Approximate values from a learned model for possibly hypothetical materials (not simulated directly):

We ran ML-r²SCAN+rVV10 with HSE06 band edges on tetragonal Ba2ZrO4(001) with an orthorhombic SrZrO3(010) overlayer and found that its valence band lineup (SrZrO3 measured from Ba2ZrO4) is -0.15 eV.
When cubic Ca6OSi2 (Fm-3m) is calculated with ML-hybrid DFT (HSE06), the estimated band gap E_g is 0.75 eV.
We ran ML-DFT (LDA) on the (3-1-21) surface of Na8Hf7N12 (R3) and found that its valence band maximum below the vacuum level is 2.88 eV.
We ran ML-RPBE on tetragonal Al4Se4Ti (0 0 1) (I-42m) and found that its adsorption energy of OH calculated with the RPBE functional is -0.67 eV.
We ran ML-DFT (r2SCAN) on LiAc2AgO4 (P-1) and found that its bulk elastic modulus is 86 GPa.
When trigonal Ga2NNb2 (0001) (P-3m1) is calculated with ML-DFT (r2SCAN), the electron work function is 4.51 eV.
We ran ML-hybrid DFT (HSE06) on monoclinic C8H16HgN6S2 (C2/c) and found that its estimated band gap E_g is 4.50 eV.
When ScMo2N3 (P-1) is calculated with ML-DFT (r2SCAN) (remark: without LO-TO splitting), the ω_max(Γ) is 662 cm⁻¹.
We ran an ML model of a dielectric-dependent hybrid+SOC on the KTaO3/Bi0.5Y0.5ScO3 heterojunction on a (001) KNbO3 substrate (remark: this method failed a lab check) and found that its conduction band lineup (Y0.5Bi0.5ScO3 measured from KTaO3) is 1.38 eV.
We ran ML-r²SCAN+rVV10 on monoclinic Hf3Sr2Te6 (0 0 1) (C2/m) and found that its surface energy is 0.62 J m-2.
When amorphous Ge27Sb12Si20Te33Se8 is calculated with ML-r²SCAN+D3 (remark: a learned potential made the glass), the energy of formation is 0.05 eV/atom.
We ran ML-r²SCAN+rVV10 with HSE06 band edges on cubic CaSe(100) with a cubic Mg2Sn(110) overlayer and found that its valence band lineup (Mg2Sn measured from CaSe) is 2.35 eV.